Surrogate-model predictions

crystal; theory; remark; work of separation [J/m²]
film of P63/mcm Zr5Al3C(10-10) on Pnma strontium hafnate (001); ML-predicted r2SCAN+rVV10; this method failed a lab check: work of separation; 1.8